This document contains no calculations or measurements, only machine-learned estimates of what each named method would give. Some random noise has been added.

For a layer of Co(0001) on a substrate of fluorite-type CaF2(111) with F at 3.9 atoms per nm² sandwiched between them (remark: this method failed a lab check: a work of adhesion's change between two substrates), the interfacial work of separation (both surfaces relaxed, impurity retained by the one that binds it more strongly) expected from ML-predicted r2SCAN+rVV10 is 0.4 J m⁻².
For In substituting for Si at the boundary between SiGe(110) and a film of Cr (remark: an idealized interface), the ML-predicted r2SCAN segregation energy (negative when the best interface site is more stable than a site inside the semiconductor) is -0.76 eV.
Question: For the Sb-vacancy pair (Sb<sub>Si</sub>–V<sub>Si</sub>) in 3C-SiC (F-43m), what is the binding energy (positive if they attract) (between neutral defects) in ML-predicted HSE06? Answer: 1.9 eV.
The binding energy for neutral pair from neutral constituents (positive = bound) obtained with ML-predicted HSE06 for a Mn–Fe defect pair ($\mathrm{Mn_{i}}$–$\mathrm{Fe_{Si}}$) in zinc-blende Si$_{0.5}$Ge$_{0.5}$ (compositionally ordered alloy) is 2.2 eV.
For reference, the ML-predicted r2SCAN work of adhesion (energy per area to part the interface into relaxed surfaces, leaving the impurity where the energy is lower) for S-terminated 211 MAX-type Ti2SC(0001) coated with Nb(110), with 9.0 H atoms per square nanometre at the boundary (remark: not checked against measurements) is 1.6 J m⁻².
Based on ML-predicted r2SCAN, the interfacial dopant segregation energy for As at a site normally held by Si placed at the HfGe (FeB type)-on-SiGe(001) interface (remark: an idealized interface) is estimated at -1.7 eV.
